tetragonal Fe₄Si₂Ta (P4₂/mnm)
functional: ML-DFT-r2SCAN
reflectance (650 nm): 56.3 %

tetragonal InLa₅Ni₂ (I4/mcm)
functional: ML-DFT-r2SCAN
log moment slope with log volume: 3.17

tetragonal CaCs₄Eu₂MgP₄ (P-4m2)
functional: ML-r2SCAN+rVV10
distance to the next valence band of its spin: 0.000 eV

orthorhombic Ba₂Ga₂HgLa₆ (Immm)
functional: ML-DFT-r2SCAN
resistivity times mean free path along best axis: 28.9 ×10⁻¹⁶ Ω m²

Ta44LaB90 (C2/m)
functional: ML-DFT-r2SCAN
magnetic moment: 0.000 μB per atom

tetragonal AlB₂Rh₅Y₂ (P4/mbm)
functional: ML-DFT-r2SCAN
states at Fermi level: 0.289 per eV per atom

monoclinic Br₂Cd₃O₂ (P2₁/c)
functional: ML-r2SCAN shifted to the HSE06 gap
onset of direct absorption at 10 per μm: 3.81 eV

Pb2Bi2O2S3 (C2/m)
functional: ML-DFT-r2SCAN
gap slope with pressure: -67 meV/GPa